Estimates, from a fitted model

For YGePd₂, the room-temperature ML-estimated Debye temperature is 200 K.